# Machine-learning estimates for possibly hypothetical materials (not first-principles results)

formula & space group & case & theory & remark & result \\
\hline
orthorhombic lanthanum scandium oxide LaSc2O4 & Cmcm & (151) facet & ML-r2SCAN meta-GGA & - & r²SCAN adsorption energy of NH3 -1.30 eV \\
Cs2Pt3HfTe6 & Cmce & - & ML-r2SCAN+rVV10 & - & heat of formation -0.83 eV per atom \\
a-S-As-Se-Sb (11 at.% As, 10 at.% Se and 9 at.% Sb, balance S) & - & - & ML-r2SCAN with HSE06's shift & a learned potential made the glass; this method failed a lab check & estimated band gap energy by the Tauc method 1.89 eV \\
PdFe3W4 & P4/mmm & - & ML-r2SCAN meta-GGA & - & bare plasma frequency ω_pl 4.32 eV \\
amorphous Ti60Ni24Pb16 oxide & - & - & ML-r2SCAN with HSE06's shift & a learned potential made the glass; this method failed a lab check & estimated band gap energy by the Tauc method 3.72 eV \\
CuGaO2 & P63/mmc & (10-10) surface & ML-r2SCAN meta-GGA & - & E_surf 0.92 J/m² \\
FrNpF6 & R-3 & - & ML-r2SCAN meta-GGA & - & optical permittivity ε_opt 2.33 \\
amorphous Al58Hf32Zr10 oxynitride with 71% N & - & - & ML-r2SCAN+rVV10 & a learned potential made the glass & formation energy -2.02 eV per atom \\